All values below are estimates from a machine-learned model of what the named method would give, not calculations or measurements. Some random noise has been added.

ML-estimated HSE06 predicts the interstitial-to-cluster binding energy for a single Sb2V defect in germanium with Ti at an interstitial site attached (remark: all defects neutral) to be 2.3 eV.
With the ML-estimated HSE06 functional, the cluster binding energy (isolated neutral vacancy and dopants minus the neutral cluster) for a vacancy with one As and two C on neighbouring lattice sites in silicon works out to 2.4 eV.
For a complex of Na at an interstitial site and the Mn_i defect at nearest-neighbour separation in silicon, we find the ML-estimated HSE06 neutral-pair binding energy to be 0.69 eV.
The ML-estimated r2SCAN segregation energy per dopant atom for one H atom in an interstitial position at the interface between La5Si3 (relaxed from COD 1531377) and Ge(111) (remark: an idealized interface) is about -1.5 eV.
When Au(001) deposited over 7.2 atoms/nm² of B on TiSi(110) (FeB structure) (remark: this method has passed no lab check, and failed one on pairs that react) is treated with ML-estimated r2SCAN+rVV10, the relaxed separation work is 2.3 J/m2.
For the interface segregation energy (lowest-energy interface site minus semiconductor bulk site) for an interstitial Mo atom at the interface that Si(001) forms with amorphous Sc0.9Hf0.1O1.55 (remark: an idealized interface; a learned potential made the glass), the ML-estimated r2SCAN value is 0.47 eV.
